Formula & Symmetry & Case & Theory & Ionization energy [eV] \\
\hline
Ba8Ga10O5(BO3)12 & P-1 & (01-1) surface, from the bulk band edges & ML-hybrid DFT (HSE06) & 7.13 \\
Ba2TiO4 & Pbam & (110) surface, from the bulk band edges & ML-hybrid DFT (HSE06) & 3.83 \\